Calculated results with some random noise added

Crystal, Space group, System, Functional, Remark, Result
HfO2, Pca21, "interstitial S diffusion, polar orthorhombic, charge +2", approximate HSE06, -, migration barrier (along [0 0 1]) 0.95 eV
α-quartz SiO2, -, Ge_Si-S_O complex, approximate HSE06, the host may rearrange around Ge_Si–S_O(-2), binding energy when E_F lies at the conduction band's bottom 1.77 eV
"Hf0.5Zr0.5O2 in hafnia's polar orthorhombic form, with Hf and Zr in alternate (001) planes", -, complex of substitutional lanthanum on the hafnium sublattice and tantalum at a hafnium site, approximate HSE06, -, E_C − ε(0/-1) 0.24 eV
wurtzite GaN, P63mc, Sc_Ga substitutional defect and one Ca atom in place of a host Ga atom side by side, approximate HSE06, -, pair binding energy (Ca_Ga(0) + Sc_Ga(0) → Ca_Ga–Sc_Ga(0)) -0.17 eV